Estimates, from a fitted model

For each compound: ML-estimated fundamental band gap [electronvolts]; ML-estimated volume per atom [Å³]
Ge0.6Si0.4C = 2.64 11.4
Bi1 La1 O1 S1 Te1 = 0.38 25
B1 Eu1 S9 W2 = 1.57 23
AlN0.85As0.15 = 4.27 11.9
SnH5CCl2.88Br0.12N2 = 3.30 15.5
ZrAg2Br6 = 2.84 29
Mg0.75Co0.25O = 3.84 9.5
Cs0.6Tl1.4TeBr6 = 2.22 35
Ca0.4Sr0.6SnO3 = 4.31 12.9
K16 N8 Nb2 O1 = 1.72 23
As0.4P1.6Os = 1.02 14.9
Cd1 O11 Pb2 Pd5 = 0.95 12.3
GaN0.58P0.42 = 2.05 14.8
B15 K7 O30 Sc2 Sr1 = 5.33 13.2
Ba1 Pt1 S2 Se1 = 1.29 25
Te0.9532V0.0468O2 = 2.71 14.8